Surrogate-model predictions

| compound | functional | W<sub>sep</sub> [J m-2] |
|---|---|---|
| antimony(01-15) grown on NdGa<sub>2</sub>(0001) | surrogate r2SCAN+rVV10 | 1.98 |
| gallium germanium telluride (0001) grown on gallium arsenide (111)A | surrogate r2SCAN+rVV10 | 0.37 |
| tellurium trioxide (0001) grown on zinc metagermanate (0001) | surrogate r2SCAN+rVV10 | 1.96 |
| gallium arsenide (100) grown on AlInAs<sub>2</sub>(100) [zincblende (110)] | surrogate r2SCAN+rVV10 | 0.95 |